Task: estimate the ML-r2SCAN with HSE06 band edges result for Nb on Mo's site in Cs5BiMo4O16 (C2/c) (in the growth that favours it most) (remark: further charges may be stable).
Answer: defect formation energy at mid-gap 1.59 eV

Q: What does ML-r2SCAN with HSE06 band edges give for the Cl(O) defect in bismuth niobate (No. 2) (under the most favorable growth conditions for the defect) (remark: further charges may be stable)?
A: The defect formation energy at mid-gap is 1.28 eV.

Task: estimate the ML-r2SCAN with HSE06 band edges result for the H(i) defect in lead titanate (No. 99) (under the most favorable growth conditions for the defect) (remark: further charges may be stable).
Answer: defect formation energy at mid-gap 0.86 eV

Task: estimate the ML-r2SCAN with HSE06 band edges result for the F(O) defect in columbite magnesium niobate (under the most favorable growth conditions for the defect) (remark: further charges may be stable).
Answer: defect formation energy at mid-gap -0.62 eV

Q: What does ML-r2SCAN with HSE06 band edges give for the Zn(S) defect in La3CuSiS7 (No. 173) (under the most favorable growth conditions for the defect) (remark: further charges may be stable)?
A: The defect formation energy at mid-gap is 2.14 eV.

Task: estimate the ML-r2SCAN with HSE06 band edges result for Hf on Pr's site in Pr17Dy6YO36 (P1) (in the growth that favours it most) (remark: further charges may be stable).
Answer: defect formation energy at mid-gap -1.11 eV

Task: estimate the ML model of the study of a defect (r2SCAN, against HSE06's band edges) result for P on S's site in MgBe2S3 (Cc) (remark: further charges may be stable).
Answer: E_form (mid-gap Fermi level, growth conditions favoring the defect) 1.17 eV

Q: What does an ML model of the study of a defect (r2SCAN+rVV10, against HSE06's band edges) give for the N(Se) defect in ordered Sb2Se2.625S0.375 (No. 2) (remark: further charges may be stable)?
A: The E_form (mid-gap Fermi level, growth conditions favoring the defect) is 2.24 eV.

Q: What does ML-r2SCAN with HSE06 band edges give for the Hf(P) defect in Cu4SnP10 (No. 160) (under the most favorable growth conditions for the defect) (remark: further charges may be stable)?
A: The defect formation energy at mid-gap is 2.92 eV.

Task: estimate the ML-r2SCAN+rVV10 with HSE06 band edges result for Hg vacancy in Sb2HgSiTe2Se2 (C2) (in the growth that favours it most) (remark: further charges may be stable).
Answer: defect formation energy at mid-gap 0.52 eV

Task: estimate the ML model of the study of a defect (r2SCAN+rVV10, against HSE06's band edges) result for interstitial Br in SnGe7Se8 (R3m) (remark: further charges may be stable).
Answer: E_form (mid-gap Fermi level, growth conditions favoring the defect) 2.36 eV

Q: What does an ML model of the study of a defect (r2SCAN+rVV10, against HSE06's band edges) give for the H(i) defect in ordered ZnTe0.75Se0.25 (No. 215) (remark: further charges may be stable)?
A: The E_form (mid-gap Fermi level, growth conditions favoring the defect) is 2.13 eV.

Task: estimate the ML-r2SCAN with HSE06 band edges result for the Li(Zn) defect in ordered Mg0.25Zn0.75Se (No. 215) (under the most favorable growth conditions for the defect) (remark: further charges may be stable).
Answer: defect formation energy at mid-gap 0.06 eV

Task: estimate the ML model of the study of a defect (r2SCAN+rVV10, against HSE06's band edges) result for interstitial Cl in InSiAs (Imm2) (remark: further charges may be stable).
Answer: E_form (mid-gap Fermi level, growth conditions favoring the defect) 2.38 eV

Q: What does an ML model of the study of a defect (r2SCAN+rVV10, against HSE06's band edges, with one trapped carrier's self-interaction removed) give for the Pd(In) defect in Tl3InTe4F4 (No. 14) (remark: further charges may be stable)?
A: The E_form (mid-gap Fermi level, growth conditions favoring the defect) is 1.10 eV.

Task: estimate the ML model of the study of a defect (r2SCAN, against HSE06's band edges) result for Ho on Zr's site in Zr2(CN2)N2 (P-3m1) (remark: further charges may be stable).
Answer: E_form (mid-gap Fermi level, growth conditions favoring the defect) 0.79 eV

Q: What does an ML model of the study of a defect (r2SCAN, against HSE06's band edges) give for the In(Se) defect in TeSe7O16 (No. 92) (remark: further charges may be stable)?
A: The E_form (mid-gap Fermi level, growth conditions favoring the defect) is 1.64 eV.

Task: estimate the ML model of the study of a defect (r2SCAN, against HSE06's band edges) result for interstitial Se in Mg4Sb2O9 (P-3c1) (remark: further charges may be stable).
Answer: E_form (mid-gap Fermi level, growth conditions favoring the defect) 5.13 eV

Q: What does ML-r2SCAN+rVV10 with HSE06 band edges give for the Mg(Zn) defect in ordered Mg0.5Zn0.5SnSb2 (No. 82) (under the most favorable growth conditions for the defect) (remark: further charges may be stable)?
A: The defect formation energy at mid-gap is 0.02 eV.

Q: What does ML-r2SCAN with HSE06 band edges give for the H(O) defect in TaWO4 (No. 12) (under the most favorable growth conditions for the defect) (remark: further charges may be stable)?
A: The defect formation energy at mid-gap is 1.37 eV.

Task: estimate the ML-r2SCAN+rVV10 with HSE06 band edges result for interstitial Sb in TmSb3Te6 (R-3m) (in the growth that favours it most) (remark: further charges may be stable).
Answer: defect formation energy at mid-gap 1.65 eV

Q: What does an ML model of the study of a defect (r2SCAN+rVV10, against HSE06's band edges) give for the Cu(i) defect in gallium(II) sulfide (No. 194) (remark: further charges may be stable)?
A: The E_form (mid-gap Fermi level, growth conditions favoring the defect) is 1.32 eV.

Q: What does ML-r2SCAN+rVV10 with HSE06 band edges give for the Ge(As) defect in Cs3GaAs2 (No. 2) (under the most favorable growth conditions for the defect) (remark: further charges may be stable)?
A: The defect formation energy at mid-gap is 0.67 eV.

Task: estimate the ML model of the study of a defect (r2SCAN, against HSE06's band edges) result for interstitial Zn in GaAs (F-43m) (remark: further charges may be stable).
Answer: E_form (mid-gap Fermi level, growth conditions favoring the defect) 2.27 eV